Surrogate-model predictions for possibly hypothetical materials:

Task: estimate the ML-r²SCAN+rVV10 result for Ca₃SnS₄ (Pmm2).
Answer: distance to the next valence band 2.073 eV

Q: What does ML-r²SCAN+rVV10 give for ZrGe₇Te₇Se₁₁ (Imm2)?
A: The widest phonon gap is 20 cm-1.